Formula, Space group, Theory, Result
orthorhombic YPdAl, -, ML-r2SCAN, luminous transmittance T_lum for a 10 nm thin film 27.4 %
ZrRhPdSc, I-4m2, ML-r2SCAN, N(E_F) 0.676 per eV per atom